ML-r2SCAN+rVV10 predicts that Zr2Ta2W3Re2 in I4mm has an estimated energy band gap of 0.00 eV.
ML-r2SCAN with HSE06 band edges gives the Ti2Pd–AlGaAs2(001) interface (remark: this method failed a lab check) an electron injection barrier of 0.78 eV.
ML-r2SCAN+rVV10 with HSE06 band edges predicts that the rhombohedral Bi2Te2S(0001)/cubic PbSe(111) heterojunction has a valence band offset Ev(Bi2Te2S) − Ev(PbSe) of -1.08 eV.
ML-r2SCAN+rVV10 with HSE06 band edges gives the cubic BaZrO3(110)/tetragonal Zn3P2(100) heterojunction, coincidence cell 2 a valence band offset Ev(BaZrO3) − Ev(Zn3P2) of -3.41 eV.
ML-DFT-r2SCAN gives a single Co ↔ Mo site swap in CoMoP in Pnma, #62 (charge: 0) an energy cost of swapping two nearby atoms of 2.36 eV.
ML-r2SCAN+rVV10 predicts that a Pd(001)/Ti-terminated CaTiO3(010) (orthorhombic perovskite structure) stack (remark: this method failed a lab check) has a W_sep of 1.44 J/m2.
ML-r2SCAN+rVV10 predicts that a (010) slab of SnAu3La in Cmcm, #63 has a vacuum work function of 4.44 eV.
ML-r2SCAN+rVV10 gives Sn2Ni3O5 in Cm, #8 an estimated energy band gap of 0.06 eV.